A fitted model's guesses for known or invented materials:

Q: What does ML-r²SCAN+rVV10 give for triclinic MgGa2S4 [P-1, triclinic]?
A: The estimated VBM–CBM gap is 2.4 eV.

Task: estimate the ML-r²SCAN+rVV10 with HSE06 band edges result for the GaF3(10-14)/AlGaAs2(100) [zincblende (110)] heterojunction.
Answer: VBO (film − the substrate) -6.2 eV

Task: estimate the ML-r²SCAN+rVV10 result for Sb20Se20Si43Te17 glass (remark: a learned potential made the glass).
Answer: formation energy per atom 0.0 eV per atom

Task: estimate the ML-HSE06+SOC result for the junction between In0.5Ga0.5As0.1875P0.8125 and In0.4375Ga0.5625As on InAs(110) (remark: this method failed a lab check).
Answer: CBO (second layer − the first layer) -0.3 eV

Q: What does ML-r²SCAN+rVV10 give for SrLa3Fe4Bi4 [P4/nmm]?
A: The ΔH_f is -0.5 eV per atom.

Q: What does ML-r²SCAN give for orthorhombic Sc3InO2(001) surface [Pmmn, orthorhombic]?
A: The vacuum work function is 3.5 eV.

Task: estimate the ML-r²SCAN result for orthorhombic CaYCuS3 [Cmcm, orthorhombic] (remark: without LO-TO splitting).
Answer: ω_max(Γ) 306 cm^-1

Task: estimate the ML-r²SCAN+rVV10 result for trigonal Sr2CaS3 [P-3m1, trigonal] (remark: without LO-TO splitting).
Answer: ω_max(Γ) 293 cm^-1

Q: What does ML-r²SCAN give for hexagonal Rb2PaTaO6 [P6_3/mmc, hexagonal]?
A: The shear modulus G is 59 GPa.

Task: estimate the ML-r²SCAN result for tetragonal K4VSe4(001) surface [I4_1/acd, tetragonal].
Answer: ionization potential 2.9 eV

Q: What does ML-r²SCAN give for largely disordered Sc3Ir on a-Al2O3 (remark: a learned potential made the glass; this method failed a lab check)?
A: The effective gate work function φ_m,eff is 3.4 eV.

Task: estimate the ML-r²SCAN result for monoclinic CsTi3O6(001) surface [C2/m, monoclinic].
Answer: γ_surf 0.2 J/m^2

Q: What does ML-r²SCAN+rVV10, averaged at 300 K give for tetragonal ordered LiBeAs0.5P0.5 [P4/nmm, tetragonal]?
A: The average hole effective mass is 0.5 m_0.

Task: estimate the ML-r²SCAN+rVV10 result for the interface between Pd(001) and La2O3(0001) (remark: this method failed a lab check).
Answer: work of interfacial separation per unit area 1.4 J/m^2

Task: estimate the ML-HSE06 result for a Ni_Ga center in hexagonal Ga2O3 [P6_1, hexagonal] (remark: further charges may be stable).
Answer: (0/1-) charge transition level above the VBM 2.2 eV

Q: What does ML-r²SCAN give for rhombohedral ZnGa2TiO6 [R3, rhombohedral]?
A: The m_h is 2.6 m_0.

Q: What does ML-HSE06+SOC give for the junction between In0.625Al0.375As and In0.4375Al0.5625As on GaSb(001) (remark: this method failed a lab check)?
A: The VBO (first layer − the second layer) is 0.0 eV.

Task: estimate the ML-r²SCAN result for tetragonal ordered Hf0.5Zr0.5NbGe [I4mm, tetragonal].
Answer: mean linear CTE at 300 K 7 10⁻⁶/K

Task: estimate the ML-r²SCAN result for Zn in Au at 500 K.
Answer: free energy of grain boundary segregation -0.2 eV

Task: estimate the ML-r²SCAN result for amorphous Ta77Ni18B5 oxide (remark: a learned potential made the glass).
Answer: zero-frequency dielectric constant 17

Task: estimate the ML-r²SCAN+rVV10 result for Nb(110) deposited on Si2CN4(100) (remark: this method failed a lab check).
Answer: interface separation energy 2.4 J/m^2

Q: What does ML-r²SCAN+rVV10 with HSE06 band edges give for Cmcm InPO4(011) on I-42m Cu2ZnGeSe4(001)?
A: The VBO (film − the substrate) is -3.3 eV.

Task: estimate the ML-r²SCAN result for Sc7Si2Te2 [Imm2].
Answer: ΔH_f -0.9 eV per atom

Task: estimate the ML-r²SCAN result for tetragonal EuGe2(112) surface [I4_1/amd, tetragonal].
Answer: vacuum work function 3.9 eV